Properties predicted by machine learning for materials that may not exist (not simulated directly):

* La$_{2}$Al$_{2}$Sn$_{3}$ [C2/m, monoclinic]: ML-r2SCAN compression modulus 58 GPa
* AlHfVO$_{6}$ [C222$_{1}$, orthorhombic]: ML-r2SCAN compression modulus 190 GPa
* CdAl$_{5}$ [I4/mcm, tetragonal]: ML-r2SCAN compression modulus 80 GPa
* Sr$_{4}$Nb$_{2}$O$_{9}$ [P$\bar{6}$, hexagonal]: ML-r2SCAN compression modulus 88 GPa
* RbCN7 [P212121]: ML-r2SCAN compression modulus 13.2 GPa
* NdRh₃Sb₂ [C2/m]: ML-r2SCAN compression modulus 143 GPa
* Ca$_{2}$Mn$_{10}$Fe$_{2}$SnRh$_{15}$ [R3m, rhombohedral]: ML-r2SCAN compression modulus 161 GPa
* Y2Co15Ga2 [R-3m]: ML-r2SCAN compression modulus 154 GPa